Values estimated by a neural network (not calculations):

With ML-r²SCAN, we obtain for Be2CuClSe4 (space group I-42m) a polaronic electron mass of 0.59 m_e.
Calculations on PbTmCuSe3 (space group C2/m) with ML-r2SCAN+rVV10 and r2SCAN yield a total integrated IR intensity of 1591 km/mol.
With ML-r2SCAN+U, we obtain for Al2FeAc3O9 (space group P-3m1) an estimated E_g (direct) of 2.76 eV.
With ML-r2SCAN+U, we obtain for ReAlF6 (space group R-3) (T = 300 K) an off-diagonal contribution to lattice thermal conductivity in percent of 4.3.
With ML-r²SCAN, we obtain for CdRb2Ge (space group Cmcm) a volumetric mass density of 3.89 g/cm³.
With ML-PBEsol, we obtain for MgCu4O3 (space group Cmme) an estimated E_g (direct) of 0.53 eV.
With ML-r2SCAN+rVV10, we obtain for C7HClKNO4 (space group P2_1/c) an estimated lowest direct energy gap with spin–orbit effects of 1.81 eV.
With ML-r2SCAN with HSE06 band edges, we obtain for TiP on c-BN(001) (remark: this method failed a lab check) a hole barrier height of 2.78 eV.
Calculations on Hg2Ag3FeTi8Na5 (space group P4/mmm) with ML-r²SCAN yield a volume-normalized absorption cross section of a small nanosphere in water (700–1350 nm) of 5.25 μm²/μm³.
Calculations on GaLaTe (space group P-3m1) with ML-r²SCAN yield a net spin moment of 0.000 Bohr magnetons per atom.
With ML-r²SCAN, we obtain for MgCu2SiSeS3 (space group Cm) (T = 300 K) an isochoric heat capacity per unit volume of 1.89 MJ/(m³ K).
With ML-r2SCAN+rVV10, we obtain for AgBiSnS3 (space group P21/m) an energy spacing of the two uppermost valence bands of 0.132 eV.
Calculations on double perovskite TaGaCa2O6 with ML-r²SCAN yield a gap to the next-higher conduction band of 0.02 eV.
With ML-r²SCAN, we obtain for Pt6Mo4Nb2C (space group C2/c) an ε_2 at 1.25 eV excluding the intraband (Drude) term of 48.0.
Calculations on ZnCa2SrY (space group P4/mmm) with ML-r²SCAN yield an elastic stiffness constant C66 of 15.9 GPa.
Calculations on Bi2Ru2O7(110) (Fd-3m) on a Pt2Si(101) (I4/mmm) substrate with ML-r2SCAN+rVV10 yield a smallest cross-interface atomic separation of 1.92 angstrom.
With ML-r²SCAN, we obtain for Ag2RhLa6 (space group P-62m) a Debye temperature T_D of 137 K.
With ML-r2SCAN+rVV10, we obtain for NbN(100) (Fm-3m) on a Cu2SnTe3(101) (Imm2) substrate a contact potential V_c of -1.44 eV.
With ML-r2SCAN+rVV10 and r2SCAN, we obtain for Ag2ZnSiTe2Se2 (space group C2) a centre of the most intense infrared absorption band of 389 cm-1.
Calculations on caesium tetrathiomolybdate (space group Pnma) with ML-r2SCAN+rVV10 yield an energy spacing of the two uppermost valence bands of 0.001 eV.
With ML-r²SCAN, we obtain for La2Au3Zn2 (space group Cmcm) a DOS at the Fermi level of 0.608 per eV per atom.
Calculations on ReCa2RbN4 (space group Pmn2_1) with ML-r2SCAN shifted to the HSE06 gap yield an Abbe no. of 15.4.
Calculations on Ba2Y3Ga5 (space group P-4m2) with ML-r²SCAN yield a B of 44 GPa.
Calculations on PdSrF4 (space group Fd-3m) with ML-r²SCAN yield a gap to the next-higher conduction band of 0.05 eV.